Estimates for ideal, clean interfaces

{"formula": "hexagonal Pt2Ge(10-10)/trigonal ZrTe2(0001)", "xc": "ML-predicted r2SCAN+rVV10", "ideal work of separation (W_sep) [J/m²]": 1}